Surrogate-model predictions

{"formula": "monoclinic HfO2", "sg": "P21/c", "case": "Al on Hf's site next to As on Hf's site", "xc": "ML-predicted DFT-HSE06", "Eb (isolated defects minus complex) for (Al_Hf–As_Hf)^+ formed from Al_Hf^0 + As_Hf^+ [eV]": 0.47}